The ML-estimated shear modulus of NiReB is 110 gigapascals (room temperature).